Machine-learning estimates, not calculations

P63mc AlN(11-20) on Cmc21 Si2N2O(110) by ML-r²SCAN+rVV10 -> work of separation 3.61 J/m²
P-3m1 SiTe2(0001) on Pnma HfSi(001) by ML-r²SCAN+rVV10 -> work of separation 1.84 J/m²
cubic Mo$_{3}$Ga(111) deposited on hexagonal Ti$_{2}$GaN(0001) by ML-r²SCAN+rVV10 -> work of separation 4.44 J/m²
Fm-3m Ir(100) on Pnma Ru2Si(100) by ML-r²SCAN+rVV10 -> work of separation 5.71 J/m²
indium(101) in contact with calcium molybdate (112) (scheelite type) by ML-r²SCAN+rVV10 (remark: this method failed a lab check: a work of adhesion's change between two substrates) -> work of separation 0.42 J/m²
tetragonal chromium dioxide (110) deposited on hexagonal cobalt(10$\bar{1}$0) by ML-r²SCAN+rVV10 -> work of separation 1.8 J/m²
cubic TiIr$_{3}$(100) deposited on cubic lead selenide (111) by ML-r²SCAN+rVV10 (remark: this method failed a lab check: work of separation) -> work of separation 1.73 J/m²
cubic lithium(100) deposited on cubic yttrium nitride (100) by ML-r²SCAN+rVV10 (remark: this method failed a lab check: work of separation) -> work of separation 1.31 J/m²
cubic gold(110) deposited on rhombohedral calcium hexafluoroplatinate (01$\bar{1}$2) by ML-r²SCAN+rVV10 (remark: this method failed a lab check: work of separation) -> work of separation 0.61 J/m²
Pm-3m NiAl(110) on Pmmn RuB2(100) by ML-r²SCAN+rVV10 -> work of separation 3.73 J/m²
hexagonal osmium(0001) deposited on cubic Ba$_{3}$SnO(110) by ML-r²SCAN+rVV10 -> work of separation 1.35 J/m²
monoclinic molybdenum dioxide (100) deposited on monoclinic Pd$_{5}$B$_{2}$(100) by ML-r²SCAN+rVV10 -> work of separation 2.06 J/m²
hexagonal palladium monotelluride (0001) deposited on cubic strontium chloride (111) by ML-r²SCAN+rVV10 (remark: this method failed a lab check: work of separation) -> work of separation 0.38 J/m²
rhombohedral RbTbS$_{2}$(10$\bar{1}$4) deposited on hexagonal lead iodide (0001) by ML-r²SCAN+rVV10 -> work of separation 0.24 J/m²
hexagonal ThNi$_{2}$(0001) deposited on tungsten(100) (Pm$\bar{3}$n) by ML-r²SCAN+rVV10 -> work of separation 5.26 J/m²
P63mc BeO(10-10) on Amm2 BaTiO3(100) by ML-r²SCAN+rVV10 -> work of separation 1.1 J/m²
hexagonal AuSn(10$\bar{1}$0) deposited on hexagonal lithium arsenide (0001) by ML-r²SCAN+rVV10 (remark: this method failed a lab check: work of separation) -> work of separation 0.92 J/m²
orthorhombic Cu$_{3}$Al(100) deposited on rhombohedral KNdTe$_{2}$(0001) by ML-r²SCAN+rVV10 (remark: this method failed a lab check: work of separation) -> work of separation 0.37 J/m²
orthorhombic zinc orthostannate (100) [spinel (110)] deposited on hexagonal sodium peroxide (10$\bar{1}$0) by ML-r²SCAN+rVV10 -> work of separation 1.67 J/m²
P3121 GeO2(10-11) on Fm-3m HfO2(110) by ML-r²SCAN+rVV10 -> work of separation 2.17 J/m²
monoclinic Cu$_{2}$SiS$_{3}$(010) deposited on orthorhombic Sr$_{2}$GeSe$_{4}$(100) by ML-r²SCAN+rVV10 -> work of separation 0.79 J/m²
monoclinic vanadium pentoxide (001) deposited on orthorhombic strontium yttrium oxide (100) by ML-r²SCAN+rVV10 -> work of separation 0.83 J/m²
Pm-3m VRh3(111) on P-31c Ti6O(10-10) by ML-r²SCAN+rVV10 -> work of separation 4.79 J/m²
cubic TbZn(110) deposited on monoclinic NdCuS$_{2}$(001) by ML-r²SCAN+rVV10 (remark: this method failed a lab check: work of separation) -> work of separation 1.73 J/m²
cerium(001) in contact with Si-terminated pentatungsten trisilicide (110) (W5Si3 type) by ML-r²SCAN+rVV10 (remark: this method has passed no lab check, and failed one on pairs that react) -> work of separation 2.92 J/m²
Pm-3m TiTc(110) on Pmn21 Te2SO7(010) by ML-r²SCAN+rVV10 (remark: this method failed a lab check: work of separation) -> work of separation 0.84 J/m²
hexagonal PtSn(10$\bar{1}$0) deposited on orthorhombic Bi$_{2}$GeO$_{5}$(110) by ML-r²SCAN+rVV10 (remark: this method failed a lab check: work of separation) -> work of separation 1.29 J/m²
cubic AuZn(100) deposited on cubic zinc gallate (100) by ML-r²SCAN+rVV10 (remark: this method failed a lab check: work of separation) -> work of separation 1.82 J/m²
rhombohedral Ti$_{8}$C$_{5}$(0001) deposited on orthorhombic iridium monosilicide (010) by ML-r²SCAN+rVV10 -> work of separation 4.96 J/m²
Im-3m Mo(110) on Fm-3m Rb2Te(110) by ML-r²SCAN+rVV10 (remark: this method failed a lab check: work of separation) -> work of separation 0.96 J/m²
Pm-3m RuAl(111) on P-3m1 Ni2In3(01-11) by ML-r²SCAN+rVV10 -> work of separation 3.3 J/m²
orthorhombic niobium monoboride (010) deposited on cubic iridium(111) by ML-r²SCAN+rVV10 -> work of separation 5.75 J/m²